Learned estimates of DFT results for real and hypothetical materials (not calculations).

Task: estimate the ML-r²SCAN with HSE06 band edges result for Li on Ca's site in Ca2Ge (Pnma) (remark: further charges may be stable).
Answer: acceptor ionization energy (0/-) 0.00 eV

Task: estimate the ML-r²SCAN result for CoPd<sub>2</sub>Sb<sub>6</sub> (cobalt palladium antimonide) (P-31m, #162).
Answer: K<sub>0</sub> 96 GPa

Q: What does ML-r²SCAN give for Cs<sub>2</sub>YAuBi<sub>2</sub> intermetallic (Ibam, #72)?
A: The ε<sub>∞</sub> is 8.6.

Q: What does ML-r²SCAN give for the (11-21) surface of HfAlB4 (P6/mmm)?
A: The work function φ is 4.27 eV.

Task: estimate the ML-r²SCAN, from the Fermi surface result for HfTaCo3Ga (Cmc21).
Answer: ⟨ω<sub>p</sub>⟩ 1.94 eV

Q: What does ML-r²SCAN give for the (133) facet of Sc<sub>3</sub>Si<sub>5</sub> (scandium silicide) (Fdd2, #43)?
A: The surface energy γ is 1.17 J/m².

Q: What does ML-HSE give for Ge–Si–Se glass (18 at.% Ge, 6 at.% Si and 76 at.% Se) (remark: a learned potential made the glass)?
A: The estimated bandgap without tail states is 2.44 eV.

Task: estimate the ML-r²SCAN result for a neutral La vacancy in LaYO2I2 (P4mm) (La-rich).
Answer: formation energy 12.22 eV

Q: What does ML-r²SCAN give for the (110) facet of ScP (scandium monophosphide) (F-43m, #216)?
A: The E<sub>ad</sub> of O using r²SCAN is -0.68 eV.

Task: estimate the ML-r²SCAN+rVV10 result for Lu<sub>3</sub>SiPdRu<sub>2</sub>Pt (Fm-3m, #225).
Answer: estimated band gap 0.00 eV

Task: estimate the ML-r²SCAN+rVV10 result for the ZnCaPBr (0001) surface (R-3m, #166).
Answer: surface energy γ 0.14 J/m²

Task: estimate the ML-r²SCAN result for ZrBa<sub>2</sub>GeO<sub>6</sub> (Fm-3m, #225).
Answer: ε<sub>∞</sub> 4.48

Task: estimate the ML-r²SCAN result for Cs3Li(PO4)2 (C2/m).
Answer: m<sub>e</sub>* 6.1 m₀

Task: estimate the ML-r²SCAN result for Hf<sub>9</sub>Ti<sub>2</sub>Sn<sub>5</sub>Te<sub>32</sub> (hafnium titanium tin telluride) (R-3, #148) (remark: without LO-TO splitting).
Answer: highest optical phonon frequency at Γ 218 cm-1

Task: estimate the ML-r²SCAN+rVV10 with HSE06 band edges result for Hf(0001) on KTaO3(110) (cubic perovskite structure).
Answer: n-SBH -0.42 eV

Task: estimate the ML-r²SCAN result for ordered Mg<sub>0.75</sub>Cd<sub>0.25</sub>Sb<sub>2</sub> (C222, #21).
Answer: shear elastic modulus 13.9 GPa